Machine-learning estimates

When Y2PdSn (Amm2, No. 38) is calculated with ML-r2SCAN, the predicted electronic band gap is 0.00 eV. When the NbC(100)/SnS2 monolayer contact is calculated with ML-r2SCAN+rVV10, the work per unit area to rigidly separate the interface is 1.09 J/m2. When SrCaZnS3 (Pnma) is calculated with ML-HSE06, the predicted electronic band gap is 3.46 eV. We ran ML-r2SCAN+rVV10 on Na5Bi4S9 (I4/mmm, No. 139) and found that its predicted electronic band gap is 0.00 eV. We ran an ML model of a learned potential on Ge17Se68Si15 glass and found that its mass per unit volume is 3.47 g/cm³. We ran ML-r2SCAN on La0.7Ta0.17Zr0.13O1.735 glass (remark: a learned potential made the glass) and found that its low-frequency dielectric constant is 24.9. When monolayer MoSi2N4 on RuAl(110) is calculated with ML-r2SCAN+rVV10, the work per unit area to rigidly separate the interface is 0.42 J/m2. When Rb2MgSnTe4 (Pm, No. 6) is calculated with ML-r2SCAN+rVV10, the mh* is 0.78 m_e. We ran ML-r2SCAN+rVV10 on AlInN2(010) [wurtzite (10-10)]/rhombohedral MoS2(0001) (remark: this method failed a lab check) and found that its work of separation per unit area is 0.53 J/m2. When ZrZnC2 (Amm2, No. 38) is calculated with ML-r2SCAN, the free-carrier plasma frequency is 3.65 eV. We ran ML-r2SCAN on the InAlAs2(001)/Hf5Ga3 interface and found that its interface energy is -0.02 J/m2. We ran ML-r2SCAN+rVV10 on In5Hf5Si5AsP4 (Pmn21) (remark: without LO-TO splitting) and found that its top zone-centre optical mode is 399 1/cm. We ran ML-r2SCAN on Sc5SnS4 (C2/m, No. 12) and found that its rigidity modulus is 54 GPa. We ran ML-r2SCAN+D4 on Mn2SiS6 (P-43m, No. 215) and found that its formation enthalpy is -0.65 eV/atom. We ran ML-r2SCAN on the (110) surface of H14C9N5ClO5 (P21/c) and found that its surface energy γ is 0.11 J/m2. When Zr0.71La0.15Al0.14O1.855 glass is calculated with ML-r2SCAN+rVV10 (remark: a learned potential made the glass), the density (d) is 5.38 g/cm³.